Estimates for ideal, clean interfaces

Formula  Method  Remark  Work of separation [J m-2]
hexagonal SrAg5(10-10)/tetragonal ZnSiAs2(100) junction  surrogate r2SCAN+rVV10  this method failed a lab check: work of separation  1.22
Fd-3m ZrMo2(111) on P63/mmc MoS2(0001)  surrogate r2SCAN+rVV10  this method failed a lab check: work of separation  2.3
tetragonal TiAl3(101)/orthorhombic Pd2B(010) junction  surrogate r2SCAN+rVV10  -  3.66
hexagonal Sc2O2S(0001)/orthorhombic BaZnOS(110) junction  surrogate r2SCAN+rVV10  -  1.1